MnCu2AsO8 (Cmmm) / ML-DFT-HSE06 / predicted bandgap energy 0.00 eV
Ca3Au on Si(001), with segregated As / ML-r2SCAN with HSE06 band edges (remark: this method failed a lab check) / Schottky barrier Φn 0.20 eV
a-Lu0.8Sm0.2O1.5 on InGaAs2 / ML-r2SCAN with hybrid band edges (remark: a learned potential made the glass; this method failed a lab check; 4f levels left out) / conduction band offset (Lu0.8Sm0.2O1.5 relative to InGaAs2) 2.56 eV
C16H6O8Pb2 (C2/m) / ML-DFT-r2SCAN / electronic contribution to the dielectric constant from r2SCAN 3.76
K3V2Zn3FeTe9 (P2_1/m, no. 11) / ML-r2SCAN+rVV10 / effective mass of electrons 5.6 m0
MoP (0001) [P-6m2] deposited on LaBO3 (100) [Pnma], lattice match 4 / ML-r2SCAN+rVV10 with HSE06 band edges (remark: this method failed a lab check) / Schottky barrier Φn 2.34 eV
SrSc2O4 (Cmcm), (130) surface / ML-DFT-r2SCAN / ionization potential (IP) 4.61 eV
a-Al2O3 with a crystalline MoNbN2 overlayer / ML-DFT-r2SCAN (remark: a learned potential made the glass; this method failed a lab check) / effective work function of the metal on the dielectric 3.57 eV
Ni with Ti in solid solution (400 K) / ML-DFT-r2SCAN / grain-boundary segregation free energy ΔG_seg -0.44 eV
AlGaAs (Al content 12.5%)/CdMgSe (Cd content 6.25%) heterostructure, coherently strained to (001)-oriented GaAs / ML-HSE06 with spin–orbit coupling (remark: this method failed a lab check) / VBO (Al0.125Ga0.875As − Cd0.0625Mg0.9375Se) 1.63 eV
ML MoSi2N4 supported on Al (110) / ML-r2SCAN+rVV10 / rigid work of separation 0.28 J/m²
La2Sb on a CdTe (001) substrate / ML-r2SCAN with HSE06 band edges (remark: this method failed a lab check) / Schottky barrier Φn -0.19 eV
AlGaSb (Al content 25%)/AlAsSb (Sb content 81.25%) heterostructure, coherently strained to (001)-oriented AlAs0.25Sb0.75 / ML-HSE06 with spin–orbit coupling (remark: this method failed a lab check) / CBO (AlAs0.1875Sb0.8125 − Al0.25Ga0.75Sb) 0.07 eV
Ru3ZnGeAl (P4mm, no. 99) / ML-DFT-r2SCAN / formation energy -0.34 eV/atom
hafnium nitride Hf4N3 (C2/m, no. 12) / ML-DFT-r2SCAN / resistivity ρ at 300 K 38.8 micro-ohm cm
Sn-Ir-Ru compound Sn8IrRu (P3_121, no. 152), (01-12) face / ML-DFT-r2SCAN / E_vac − EF 4.33 eV
copper tungsten oxide Cu2WO5 (C2/m, no. 12), at 300 K / ML-DFT-r2SCAN / isotope-pure lattice thermal conductivity (LTC) 1.49 W m⁻¹ K⁻¹
Sc-Hf-Ag compound Sc2Hf6Ag (C2/m, no. 12) / ML-DFT-r2SCAN / plasma frequency ωp 2.55 eV
manganese gallium oxide Mn2Ga2O5 (P2_1/m, no. 11) / ML-r2SCAN+U / predicted bandgap energy 1.12 eV
Sc-Ni compound ScNi3 (R-3m, no. 166), (11-20) face / ML-DFT-r2SCAN / E_vac − EF 4.10 eV
barium yttrium oxide (Pnma, no. 62) / ML-DFT-r2SCAN / static relative permittivity 18.0
sodium gadolinium bismuth sulfide Na2Gd2Bi2S (I4/mmm, no. 139) / ML-DFT-HSE06 / predicted bandgap energy 0.11 eV
TiAl (101)/rhombohedral oxyfluoride-structured YOF (0001) stack / ML-r2SCAN+rVV10 with HSE06 band edges / Schottky barrier Φn 2.13 eV
a-Ti30.8Mg3.8O65.4 / ML-r2SCAN+rVV10 (remark: a learned potential made the glass) / energy of formation ΔEf -3.28 eV/atom
MgAl2GeN4 (Cmmm) / ML-HSEsol / predicted bandgap energy 4.23 eV
SrCa2ThNi4Ir4 (P-43m, no. 215) / ML-DFT-r2SCAN / compression modulus 137 GPa
LaPt2 on an O-terminated diamond (001) substrate / ML-r2SCAN with HSE06 band edges (remark: this method failed a lab check) / Schottky barrier Φn 4.08 eV
La-W-Ga compound LaWGa3 (Pm-3m, no. 221), (1 1 0) face / ML-r2SCAN+rVV10 / surface formation energy 1.58 J/m²
strontium silver germanide SrAg6Ge2 (P4/mmm, no. 123), (1 1 3) face / ML-r2SCAN+rVV10 / E_vac − EF 4.03 eV
Sr(111) on LaAlO3(11−20) (rhombohedral perovskite structure) / ML-r2SCAN+rVV10 with HSE06 band edges / Schottky barrier Φn 0.71 eV
ScPt on a CdTe (001) substrate / ML-DFT-r2SCAN / specific interfacial energy 0.29 J/m²
potassium hafnium telluride KHf2Te4 (P2/m, no. 10), (0 0 1) face / ML-r2SCAN+rVV10 / E_vac − EF 1.50 eV